Estimates, from a fitted model

# ML-estimated E_g [electron volts]; ML-estimated polycrystalline shear modulus [gigapascals]; ML-estimated static dielectric constant
Bi₂F₀.₀₉P₂.₉₁Se₉, 1.35, 13.1, 24.4
B0.6C0.4, 2.38, 174, 9.2
Cu₈GeO₆, 1.92, 20.7, 8.9
Lu₀.₅₅Ho₀.₄₅VO₄ (space group I4₁/amd), 3.67, 54, 10.9
Lu₁.₄Ga₅.₆Se₁₀, 2.38, 20.6, 11.7
Rb₂V₃O₁₀, 2.14, 17.3, 11.6
LiB₁₄N, 2.33, 174, 12.2
Zr₀.₁Hf₀.₉O₂, 5.53, 104, 20.4
Na0.98Li0.02AuS2O8 (space group P21/c), 2.57, 14.3, 5.9
NaInCo₂S₅, 0.93, 25.0, 12.8
SrAlBO₃F₂, 7.76, 47.8, 8.7
Ba2PSbSe5, 1.71, 15.0, 16.2
Sr₂.₉₄Zn₀.₀₆Ir₂O₇, 0.20, 49.4, 18.1
NaGdAs₄O₁₂, 4.70, 32.5, 8.6
K₆Sb₁₀PbO₃₀, 2.93, 52, 10.9
CsHoTe₂, 2.38, 17.5, 11.2
Ga₄C₃, 1.57, 91, 18.6
Nb₂Tl₄S₁₀.₉₇Se₀.₀₃, 1.76, 10.7, 17.3
FeCoMo₃O₈, 1.08, 60, 14.3
BiTe₂, 0.16, 16.8, 90
K₄TeWCl₁₂, 2.26, 7.4, 8.3
K₆Ho₂₁S₃₄Cl, 2.48, 28.4, 13.3
AgNbO₇S₂, 3.01, 26.9, 16.3
TlBiSb₂Se₆, 0.82, 14.9, 83
Hf2PtS4O2, 1.48, 38.1, 18.5
Pb₀.₆SGe₀.₄, 1.30, 18.6, 36.3
CrSi1.98Ge0.02P3, 0.81, 47.4, 16.6
RbLaSiS4, 3.91, 14.6, 10.7
Al₅Sb₃As₃, 1.43, 35.4, 12.1
Na₂ReH₉, 5.43, 13.1, 6.5
Cs₂ZrI₄.₅F₁.₅, 2.34, 7.3, 8.5
Co(GaO₃)₂, 1.92, 63, 13.5